Machine-learning estimates, not calculations

With surrogate r²SCAN+rVV10, we obtain for hexagonal BaAg5 (0001) deposited on cubic BaNbO3 (111) a work of separation W_sep of 1.99 J/m². With surrogate r²SCAN+rVV10, we obtain for hexagonal TaB2 (10-11) deposited on tetragonal Sn (110) a work of separation W_sep of 1.52 J/m². With surrogate r²SCAN+rVV10, we obtain for CrB-type TaB (010) deposited on hexagonal TaB2 (0001) a work of separation W_sep of 6.06 J/m². With surrogate r²SCAN+rVV10, we obtain for rhombohedral B6P (10-11) deposited on cubic CsH (100) a work of separation W_sep of 0.41 J/m². With surrogate r²SCAN+rVV10, we obtain for Pd (001)/Ni2Si (100) (Co2Si type) (remark: this method has passed no lab check, and failed one on pairs that react) a work of separation W_sep of 3.82 J/m². With surrogate r²SCAN+rVV10, we obtain for fcc Au (111) deposited on cubic GaSb (110) (remark: this method failed a lab check: work of separation) a work of separation W_sep of 1.25 J/m². Calculations on Pm-3m TiTc(111) on Pnma GeS(100) with surrogate r²SCAN+rVV10 (remark: this method failed a lab check: work of separation) yield a work of separation W_sep of 3.56 J/m². Calculations on hexagonal Ti3Se4 (10-10) deposited on cubic BeSe (110) with surrogate r²SCAN+rVV10 (remark: this method failed a lab check: work of separation) yield a work of separation W_sep of 0.99 J/m². Calculations on W(110) on C(001) (diamond structure) with surrogate r²SCAN+rVV10 (remark: this method failed its lab check) yield a work of separation W_sep of 4.12 J/m². With surrogate r²SCAN+rVV10, we obtain for C2/m Pt3Si(110) on Pm-3m NdCd(110) a work of separation W_sep of 3.37 J/m². With surrogate r²SCAN+rVV10, we obtain for Ba (110)/TaN-ended TaN (10−11) (tungsten carbide structure) (remark: this method has passed no lab check, and failed one on pairs that react) a work of separation W_sep of 2.14 J/m². Calculations on orthorhombic Rh2S3 (001) deposited on cubic ZnGa2O4 (110) with surrogate r²SCAN+rVV10 yield a work of separation W_sep of 1.34 J/m². Calculations on R-3c LaAlO3(10-11) on P-3m1 HfS2(0001) with surrogate r²SCAN+rVV10 yield a work of separation W_sep of 0.29 J/m². Calculations on hexagonal AcCl3 (10-10) deposited on orthorhombic LiC (112) with surrogate r²SCAN+rVV10 yield a work of separation W_sep of 0.36 J/m². Calculations on R3c BiAlO3(11-20) on Fm-3m Mg2Si(110) with surrogate r²SCAN+rVV10 yield a work of separation W_sep of 2.07 J/m². Calculations on cubic LaNi2 (100) deposited on tetragonal TiAl3 (112) with surrogate r²SCAN+rVV10 yield a work of separation W_sep of 3.04 J/m². With surrogate r²SCAN+rVV10, we obtain for bcc Mo (110) deposited on defect chalcopyrite ZnAl2Se4 (001) (remark: this method failed a lab check: work of separation) a work of separation W_sep of 1.85 J/m². Calculations on cubic ScPt3 (100) deposited on orthorhombic SrRuO3 (010) with surrogate r²SCAN+rVV10 yield a work of separation W_sep of 4.05 J/m². With surrogate r²SCAN+rVV10, we obtain for Zn(0001) on Pd2Si(0001) (Fe2P structure) (remark: this method has passed no lab check, and failed one on pairs that react) a work of separation W_sep of 2.09 J/m². Calculations on NiAl(110) on In2O3(110) (bixbyite structure) with surrogate r²SCAN+rVV10 (remark: this method failed a lab check: a work of adhesion's change between two substrates) yield a work of separation W_sep of 1.93 J/m². Calculations on monoclinic Ni3Sn4 (20-1) deposited on orthorhombic Ag2BaSnSe4 (010) with surrogate r²SCAN+rVV10 (remark: this method failed a lab check: work of separation) yield a work of separation W_sep of 0.89 J/m². With surrogate r²SCAN+rVV10, we obtain for CoAl (110)/WSi2 (001) (molybdenum disilicide type) (remark: this method has passed no lab check, and failed one on pairs that react) a work of separation W_sep of 3.8 J/m². With surrogate r²SCAN+rVV10, we obtain for Au (001)/MgF2 (101) (rutile type) (remark: this method failed a lab check: a work of adhesion's change between two substrates) a work of separation W_sep of 0.47 J/m². With surrogate r²SCAN+rVV10, we obtain for fluorite-type PtIn2 (111) deposited on orthorhombic HfTe5 (010) a work of separation W_sep of 0.52 J/m². Calculations on orthorhombic PbO (100) deposited on orthorhombic GeS (100) with surrogate r²SCAN+rVV10 yield a work of separation W_sep of 0.36 J/m². Calculations on anti-Ruddlesden-Popper Ca4P2O (001) deposited on SiO2 (110) [I-42d] with surrogate r²SCAN+rVV10 yield a work of separation W_sep of 1.91 J/m². With surrogate r²SCAN+rVV10, we obtain for tetragonal WSi2 (110) deposited on cubic ScAl3 (110) a work of separation W_sep of 3 J/m². With surrogate r²SCAN+rVV10, we obtain for cubic YSe (100) deposited on cubic BP (100) (remark: this method failed a lab check: work of separation) a work of separation W_sep of 1.67 J/m². Calculations on monoclinic Ni3Sn4 (20-1) deposited on orthorhombic K2PtS2 (011) with surrogate r²SCAN+rVV10 (remark: this method failed a lab check: work of separation) yield a work of separation W_sep of 0.66 J/m². With surrogate r²SCAN+rVV10, we obtain for hexagonal Nb3Te4 (10-10) deposited on orthorhombic GeSe (001) (remark: this method failed a lab check: work of separation) a work of separation W_sep of 0.89 J/m². Calculations on trigonal La2O3 (0001) deposited on hexagonal LaBr3 (10-10) with surrogate r²SCAN+rVV10 yield a work of separation W_sep of 0.46 J/m². With surrogate r²SCAN+rVV10, we obtain for CaCu5-type YCo5 (0001) deposited on trigonal CaMg2Bi2 (0001) (remark: this method failed a lab check: work of separation) a work of separation W_sep of 2.52 J/m².